Approximate values: calculated results with some random noise added.

Applied to Bi incorporated on the As sublattice at the In0.25Ga0.75As-on-GaAs(001) interface (at a coverage of 1.56 × 10¹⁴ atoms cm⁻²), approximate r2SCAN meta-GGA gives the E_seg (relative to bulk In0.25Ga0.75As) as -0.01 eV.
With approximate r2SCAN meta-GGA, the E_seg (relative to bulk GaN) for As in place of N at the interface of Al0.25Ga0.75N on GaN(0001) (2.85×10¹⁴ per cm²) is about -0.05 eV.
Density functional theory with approximate HSE06 hybrid DFT puts the E_seg (relative to bulk In0.25Ga0.75N) for Cd incorporated on Ga or In sites at the In0.25Ga0.75N/GaN(0001) heterojunction interface (at a coverage of 2.85 × 10¹⁴ atoms cm⁻²) (remark: a nearly equal site gives another shift) at 0.1 eV.
In the approximate r2SCAN meta-GGA description of the O interstitial at the interface between Si0.75Ge0.25 and the Si(001) substrate (at a coverage of 0.84 × 10¹⁴ atoms cm⁻²) (remark: the alloy is an ordered stand-in; a nearly equal site gives another shift), the E_seg (relative to bulk Si0.75Ge0.25) is about -0.03 eV.
Approximate r2SCAN meta-GGA | Sb incorporated on the N sublattice at the In0.25Ga0.75N-on-GaN(0001) interface (at a coverage of 0.71 × 10¹⁴ atoms cm⁻²) | E_seg (relative to bulk GaN) | -0.82 eV
For the GaP/Si(001) heterojunction with In replacing an interfacial Si atom (at a coverage of 1.69 × 10¹⁴ atoms cm⁻²), we find the approximate HSE06 hybrid DFT E_seg (from bulk Si) to be -0.90 eV.
Result for interstitial bromine at the interface of germanium grown on (110)-oriented silicon (at a coverage of 1.59 × 10¹⁴ atoms cm⁻²) (remark: another sort of site lies lower), approximate HSE06 hybrid DFT level, E_seg (from bulk Si): -0.3 eV.
Our approximate r2SCAN meta-GGA estimate of the E_seg (from bulk Si) for F as an interstitial at the interface of Ge on Si(110) (0.8×10¹⁴ per cm²) is about 0.01 eV.
Approximate r2SCAN meta-GGA | S in place of Si at the interface of GaP on Si(001) (0.84×10¹⁴ per cm²) | E_seg (from bulk Si) | about -0.3 eV
The approximate HSE06 hybrid DFT E_seg (relative to bulk Si0.25Ge0.75) for Ga substituting for Ge or Si at the interface of Ge grown on Si0.25Ge0.75(001) (at a coverage of 1.59 × 10¹⁴ atoms cm⁻²) (remark: the alloy is an ordered stand-in) is -0.07 eV.
The E_seg (relative to bulk GaP) obtained with approximate HSE06 hybrid DFT for Br as an interstitial at the interface of GaP on Si(001) (1.69×10¹⁴ per cm²) is about -0.48 eV.
We consider the Ge/Si0.25Ge0.75(001) heterojunction with H incorporated interstitially at the interface (at a coverage of 1.59 × 10¹⁴ atoms cm⁻²) (remark: the alloy is an ordered stand-in), for which the approximate HSE06 hybrid DFT E_seg (from bulk Ge) is about -0.10 eV.
Modelling substitutional Cd on the Al, Ga or In site at the In0.5Al0.5P/In0.5Ga0.5P(001) heterointerface (at a coverage of 1.55 × 10¹⁴ atoms cm⁻²) with approximate r2SCAN meta-GGA, one finds that the E_seg (relative to bulk In0.5Ga0.5P) is about 0.03 eV.
For Al in place of Ge or Si at the interface of Ge on Si(111) (1.95×10¹⁴ per cm²), the E_seg (from bulk Ge) at the approximate r2SCAN meta-GGA level of theory is about 0.0 eV.
